Surrogate-model predictions

compound  symmetry  method  result
Mg2SO3F2  Pnma  ML-DFT-r2SCAN  highest lattice vibrational frequency 1079 1/cm
Y3Cu2Ge4  C2/m  ML-DFT-r2SCAN  DOS at EF 0.339 per eV per atom